Estimates for ideal, clean interfaces

Q: What does ML-predicted r2SCAN+rVV10 give for P63/mmc Zr(0001) on Pnma LaInO3(100) (remark: this method failed a lab check: work of separation)?
A: The work per unit area to separate the interface into two free surfaces is 3.7 J/m^2.

Q: What does ML-predicted r2SCAN+rVV10 give for CsCuO(110) on top of RuSb2(010)?
A: The work per unit area to separate the interface into two free surfaces is 0.5 J/m^2.

Task: estimate the ML-predicted r2SCAN+rVV10 result for LiGa(110) on top of NbP(001).
Answer: work per unit area to separate the interface into two free surfaces 2.7 J/m^2

Q: What does ML-predicted r2SCAN+rVV10 give for K2S(111) on top of CaMg2As2(10-11)?
A: The work per unit area to separate the interface into two free surfaces is 0.39 J/m^2.

Task: estimate the ML-predicted r2SCAN+rVV10 result for NbB2(0001) on top of ScCl3(0001) (remark: this method failed a lab check: work of separation).
Answer: work per unit area to separate the interface into two free surfaces 0.47 J/m^2

Q: What does ML-predicted r2SCAN+rVV10 give for Im-3m Mo(110) on Fm-3m NdSb(100)?
A: The work per unit area to separate the interface into two free surfaces is 2.39 J/m^2.

Task: estimate the ML-predicted r2SCAN+rVV10 result for Mo(110) on top of ErMg(111).
Answer: work per unit area to separate the interface into two free surfaces 3.13 J/m^2

Task: estimate the ML-predicted r2SCAN+rVV10 result for VIr3(100) on top of Ga(001).
Answer: work per unit area to separate the interface into two free surfaces 4.28 J/m^2

Q: What does ML-predicted r2SCAN+rVV10 give for TaB2(0001) on top of Cs(110)?
A: The work per unit area to separate the interface into two free surfaces is 1.29 J/m^2.

Task: estimate the ML-predicted r2SCAN+rVV10 result for Pnma NiSi(001) on Pmmn TaNi3(100).
Answer: work per unit area to separate the interface into two free surfaces 4.13 J/m^2

Q: What does ML-predicted r2SCAN+rVV10 give for Ti3AlC2(0001) on top of Co2Al9(101)?
A: The work per unit area to separate the interface into two free surfaces is 3.99 J/m^2.

Q: What does ML-predicted r2SCAN+rVV10 give for LaSn3(100) on top of VB2(10-12)?
A: The work per unit area to separate the interface into two free surfaces is 2.61 J/m^2.

Task: estimate the ML-predicted r2SCAN+rVV10 result for LaPd3(111) on top of LiGa(100).
Answer: work per unit area to separate the interface into two free surfaces 2.03 J/m^2

Q: What does ML-predicted r2SCAN+rVV10 give for Au(100) on top of Sr3As4(010) (remark: this method failed a lab check: work of separation)?
A: The work per unit area to separate the interface into two free surfaces is 1.38 J/m^2.

Task: estimate the ML-predicted r2SCAN+rVV10 result for YPt2(110) on top of RbPrSe2(10-14) (remark: this method failed a lab check: work of separation).
Answer: work per unit area to separate the interface into two free surfaces 1.19 J/m^2

Task: estimate the ML-predicted r2SCAN+rVV10 result for Pmc21 AlGaN2(100) [wurtzite (11-20)] on I-42m NiSi3P4(100).
Answer: work per unit area to separate the interface into two free surfaces 1.4 J/m^2

Task: estimate the ML-predicted r2SCAN+rVV10 result for TbMg(100) on top of ZrB12(100).
Answer: work per unit area to separate the interface into two free surfaces 4.08 J/m^2

Q: What does ML-predicted r2SCAN+rVV10 give for P3121 IrGe4(10-10) on Pnma TiB(001)?
A: The work per unit area to separate the interface into two free surfaces is 3.44 J/m^2.

Task: estimate the ML-predicted r2SCAN+rVV10 result for ThGe(100) on top of Li(100).
Answer: work per unit area to separate the interface into two free surfaces 1.24 J/m^2

Task: estimate the ML-predicted r2SCAN+rVV10 result for R-3m B13C2(0001) on P-3m1 BaMg2Bi2(0001) (remark: this method failed a lab check: work of separation).
Answer: work per unit area to separate the interface into two free surfaces 1.67 J/m^2

Q: What does ML-predicted r2SCAN+rVV10 give for P63/mmc Os(10-10) on R-3m RbHoO2(10-11) (remark: this method failed a lab check: work of separation)?
A: The work per unit area to separate the interface into two free surfaces is 0.84 J/m^2.

Task: estimate the ML-predicted r2SCAN+rVV10 result for RbLaS2(10-14) on top of MgB4(101).
Answer: work per unit area to separate the interface into two free surfaces 1.34 J/m^2

Task: estimate the ML-predicted r2SCAN+rVV10 result for Er(0001) on top of TaB2(10-11).
Answer: work per unit area to separate the interface into two free surfaces 3.51 J/m^2

Task: estimate the ML-predicted r2SCAN+rVV10 result for ScAlN2(100) [wurtzite (11-20)] on top of FeP2(001).
Answer: work per unit area to separate the interface into two free surfaces 2.73 J/m^2

Task: estimate the ML-predicted r2SCAN+rVV10 result for V(110) on top of GdGaO3(100) (remark: this method failed a lab check: work of separation).
Answer: work per unit area to separate the interface into two free surfaces 3.14 J/m^2

Q: What does ML-predicted r2SCAN+rVV10 give for Ta(110) on top of GdNbO4(010) (remark: this method failed a lab check: work of separation)?
A: The work per unit area to separate the interface into two free surfaces is 1.91 J/m^2.

Task: estimate the ML-predicted r2SCAN+rVV10 result for Bi4Se3(0001) on top of Sr2GeSe4(100) (remark: this method failed a lab check: work of separation).
Answer: work per unit area to separate the interface into two free surfaces 0.33 J/m^2

Task: estimate the ML-predicted r2SCAN+rVV10 result for YSb(100) on top of NiSi(111).
Answer: work per unit area to separate the interface into two free surfaces 1.99 J/m^2

Q: What does ML-predicted r2SCAN+rVV10 give for Cu(110) on top of CuAlS2(110) (remark: this method failed a lab check: work of separation)?
A: The work per unit area to separate the interface into two free surfaces is 1.59 J/m^2.

Task: estimate the ML-predicted r2SCAN+rVV10 result for AgAlSe2(101) on top of SrSb2O6(11-20).
Answer: work per unit area to separate the interface into two free surfaces 1.34 J/m^2

Task: estimate the ML-predicted r2SCAN+rVV10 result for ZrTe(11-20) on top of Gd2BiO2(001).
Answer: work per unit area to separate the interface into two free surfaces 1.79 J/m^2

Q: What does ML-predicted r2SCAN+rVV10 give for Cu15Si4(100) on top of Ni3Se2(10-11)?
A: The work per unit area to separate the interface into two free surfaces is 1.67 J/m^2.